These calculated values have been blurred a little, so none is exact.

The table lists the approximate r2SCAN+rVV10 with HSE06 band edges CBM of ZrO₂ relative to GaSe for P42/nmc ZrO2(101) on P-6m2 GaSe(0001) as about 1.63 eV.
For a system consisting of the complex formed by oxygen-site fluorine and a vacancy on the yttrium sublattice in cubic Y₂O₃ (Ia3̄) (remark: at or just beyond a band edge in HSE06), the approximate r2SCAN meta-GGA (−2/−4) transition level above the valence band is 5.45 eV.
Estimated (+2/0) transition level above the valence band for the complex formed by zinc-site aluminum and sulfur-site chlorine in zincblende ZnS (remark: Al_Zn–Cl_S(+2) is lower with its parts further apart; the host may rearrange around Al_Zn–Cl_S(0)) (approximate HSE06 hybrid DFT): about 2.89 eV.
We consider Be on Si's site next to Be on Si's site in 4H-SiC (P63mc) (remark: Be_Si–Be_Si(-4) may not be converged; Be_Si–Be_Si can rearrange into a lower defect), for which the approximate HSE06 hybrid DFT (−3/−4) transition level above the valence band is 2.25 eV.
